Formula  Space group  Theory  Bulk modulus [GPa]
Co2SiO5  I41/amd, #141  ML-r2SCAN+U  224